Surrogate-model predictions

* zinc-blende InP, Be_In-Cl_i pair: ML-HSE06 (remark: shallow levels aren't counted) transition level above valence band (0/-1) 1.3 eV
* Al2O3 (R-3c), interstitial Mn, q = 0, corundum: ML-predicted r2SCAN kinetic barrier to long-range diffusion 2.36 eV
* zinc-blende SiGe, Zn replacing a Si atom beside a C atom occupying a Si site, an ordered alloy: ML-HSE06 (remark: shallow levels aren't counted) energy of the -1/-2 transition above the valence band top 0.42 eV
* wurtzite AlN, one Li atom in place of a host Al atom next to interstitial N: estimated HSE06 binding energy (positive if they attract) (Li_Al(-2) + N_i(0) → Li_Al–N_i(-2)) 0.86 eV
* GeO2, interstitially diffusing Pt with charge +1, rutile: surrogate r2SCAN kinetic barrier to long-range diffusion 0.7 eV
* HfZrO4 (Pc), Ca on Hf's site next to Cd on Hf's site, an ordered alloy: ML-estimated HSE06 energy released by the reaction Ca_Hf(0) + Cd_Hf(0) → Ca_Hf–Cd_Hf(0) 0.89 eV
* rock-salt MgO, nearest-neighbor pair of the O vacancy and substitutional C on the O sublattice: surrogate HSE06 binding energy (positive if they attract) (C_O(-1) + v_O(+1) → C_O–v_O(0)) 1.13 eV
* m-HfO2, lithium in place of one hafnium atom next to a carbon atom at an interstitial site: surrogate HSE06 binding energy (positive if they attract) (Fermi level at mid-gap) 5.02 eV
* CdTe (F-43m), cobalt migration by the interstitial mechanism, zinc-blende, charge +1: ML-HSE06 migration barrier 0.51 eV
* crystalline InGaZnO4, with Ga and Zn ordered in rows, Ag_In-Cd_In complex: ML-predicted HSE06 association energy for Ag_In(0) + Cd_In(-1) → Ag_In–Cd_In(-1) 0.21 eV
* ZnS (F-43m), Zr on the Zn site paired with a Zn vacancy in charge state -1, zinc-blende: ML-estimated r2SCAN migration barrier 1.64 eV
* Ge (Fd-3m), Se_Ge–V_Ge pair in the +1 charge state, diamond-cubic: estimated r2SCAN rate-limiting migration barrier 1.41 eV
* SiC (F-43m), interstitial Cu [+2], 3C: estimated r2SCAN long-range migration barrier 1.92 eV
* wurtzite BeO, Sc on Be's site next to interstitial Co: ML-estimated HSE06 (remark: shallow levels aren't counted) energy of the +1/0 transition above the valence band top 6.29 eV
* cubic Sc2O3 (Ia-3), substitutional Mn on the Sc site paired with a single Mg atom replacing Sc at nearest-neighbour distance: surrogate HSE06 (remark: shallow levels aren't counted) transition level above valence band (0/-1) 2.08 eV
* beta-Si3N4, Al on Si's site next to Zn on Si's site: ML-predicted HSE06 (remark: shallow levels aren't counted) transition level above valence band (0/-1) 0.61 eV
* zinc-blende AlAs, nearest-neighbor pair of P on the Al site and Na replacing an Al atom: ML-predicted HSE06 (remark: shallow levels aren't counted) distance of the +1/0 level below the conduction band 1.88 eV
* β-Ga2O3, Ga_i interstitial beside a fluorine atom at an interstitial site: ML-predicted HSE06 binding energy (attraction positive) for F_i(-1) + Ga_i(+1) → F_i–Ga_i(0) 0.88 eV
* diamond cubic Si (Fd-3m), nearest-neighbour configuration of the Y-on-Si substitution and O on the Si sublattice: ML-HSE06 (remark: shallow levels aren't counted) 0/-1 thermodynamic level (from VBM) 0.86 eV
* zinc-blende GaSb, Ge on Ga's site next to interstitial Cu: ML-HSE06 binding energy (positive if they attract) (Fermi level at mid-gap) -0.23 eV
* bixbyite In2O3, complex of Li occupying one In site and Si substituting for In at nearest-neighbour separation: estimated HSE06 binding energy for Li_In(0) + Si_In(+1) → Li_In–Si_In(+1) 1.01 eV
* N<sub>2</sub>OSi<sub>2</sub> (Cmc2<sub>1</sub>), complex of a N-on-O antisite defect and a vanadium interstitial defect: ML-predicted HSE06 hybrid DFT (remark: shallow levels aren't counted) transition level above valence band (-1/-2) 6.18 eV
* C (Fd-3m), interstitial Si diffusion, diamond-cubic, charge -1: estimated HSE06 migration energy 3.6 eV
* α-quartz SiO2 (P3221), first-neighbour pair formed by the K interstitial and the O_Si substitutional defect: ML-estimated HSE06 (remark: shallow levels aren't counted) transition level above valence band (+2/+1) 0.89 eV